Estimates for ideal, clean interfaces

When P63/mmc MnSb(10-11) on R-3m RbSmO2(0001) is calculated with ML-predicted r²SCAN+rVV10 (remark: this method failed a lab check: work of separation), the work of separation is 0.54 J/m².
We ran ML-predicted r²SCAN+rVV10 on Fd-3m ZrMo2(110) on I4/mmm Gd2BiO2(001) and found that its work of separation is 3.03 J/m².
When Pmmn Cu3Ge(100) on P63mc ZnO(10-10) is calculated with ML-predicted r²SCAN+rVV10 (remark: this method failed a lab check: work of separation), the work of separation is 1.29 J/m².
We ran ML-predicted r²SCAN+rVV10 on I4/mcm Ta2Si(112) on P3112 V6C5(0001) and found that its work of separation is 5.35 J/m².